Estimates for ideal, clean interfaces

compound & method & remark & work of separation [J/m^2] \\
\hline
monoclinic PbTi3O7(100) grown on rhombohedral Ba2NF(0001) & surrogate r2SCAN+rVV10 & - & 0.86 \\
L12 ThRh3(110) grown on NaCl-type KH(110) & surrogate r2SCAN+rVV10 & this method failed a lab check: work of separation & 1.66 \\